At the ML-r2SCAN+rVV10 level, glassy Zr–La–Ag–Se (35 at.% Zr, 22 at.% La, 10 at.% Ag and 33 at.% Se) (remark: a learned potential made the glass) shows a mass density ρ<sub>m</sub> of 6.51 g/cm3. According to an ML model of a dielectric-dependent hybrid+SOC, β-Al0.75Ga1.25O3/β-AlGaO3 on β-Al0.5Ga1.5O3(010) (remark: this method failed a lab check) has a CBO (β-AlGaO<sub>3</sub> relative to β-Al<sub>0.75</sub>Ga<sub>1.25</sub>O<sub>3</sub>) of 0.32 eV. At the ML-HSE06+SOC level, the In<sub>0.6875</sub>Ga<sub>0.3125</sub>As<sub>0.75</sub>Sb<sub>0.25</sub>/AlAs<sub>1−x</sub>Sb<sub>x</sub> (x = 0.5) heterojunction, pseudomorphic on InP(001) (remark: this method failed a lab check) shows a CBO (AlAs<sub>0.5</sub>Sb<sub>0.5</sub> relative to In<sub>0.6875</sub>Ga<sub>0.3125</sub>As<sub>0.75</sub>Sb<sub>0.25</sub>) of 0.89 eV. According to ML-HSE06, a Ta atom occupying a Tm lattice site in Tm<sub>6</sub>UO<sub>12</sub> (space group R-3) (remark: further charges may be stable; 4f levels left out) has a (1+/0) charge transition level above the VBM of 3.07 eV. According to ML-HSE06, glassy Si–As–Sb–Te (8 at.% Si, 7 at.% As, 12 at.% Sb and 73 at.% Te) (remark: a learned potential made the glass) has an estimated bandgap without tail states of 1.28 eV. According to ML-r2SCAN, a single nickel impurity atom in fcc rhodium has a dissolution energy from the elemental solute of 0.16 eV. At the ML-r2SCAN+rVV10 level, Cs<sub>2</sub>NaBAs<sub>2</sub> (space group C2/m) (remark: without LO-TO splitting) shows a highest Γ-point phonon frequency of 985 cm-1. At the ML-r2SCAN level, Zr<sub>9</sub>V<sub>2</sub>Fe<sub>24</sub>Cu<sub>4</sub> (space group R3m) shows a shear modulus of 73 GPa. At the ML-r2SCAN+rVV10 level, the hexagonal Tc(0001)/orthorhombic LaOS(111) interface (remark: this method failed a lab check) shows an ideal work of separation (W<sub>sep</sub>) of 1.81 J/m². At the ML-r2SCAN with HSE06 band edges level, a V contact to GaN(0001) (remark: this method failed a lab check) shows a Schottky barrier Φ<sub>n</sub> of 0.45 eV. According to ML-r2SCAN+rVV10 with HSE06 band edges, monolayer arsenene on IrO2(110) (remark: this method failed a lab check) has a Schottky barrier Φ<sub>n</sub> of 0.66 eV. At the ML-r2SCAN+D4 level, Ca<sub>3</sub>PbS<sub>4</sub> (space group Pmmm) shows a bulk modulus K of 61 GPa. According to ML-r2SCAN, Ga<sub>2</sub>(TeO<sub>3</sub>)<sub>3</sub>·3H<sub>2</sub>O (space group R3c) has an electronic part of the relative permittivity at the r²SCAN level of 3.43. According to ML-r2SCAN, a single zirconium impurity atom in iron (space group Fd-3m) has a dissolution energy from the elemental solute of 0.72 eV. According to ML-r2SCAN+U, Cs<sub>2</sub>RbFeF<sub>6</sub> (space group R-3m) has an estimated bandgap of 3.90 eV. According to ML-r2SCAN, ReFeSi (space group Pm) has a shear modulus of 112 GPa.